Estimated by a model fitted to DFT

surrogate HSE06 gives a F-on-O substitution next to Fe at an interstitial site in m-hafnia (remark: shallow levels aren't counted) a trap level E$_t$ − E$_v$ (3+/4+) of 1.59 eV.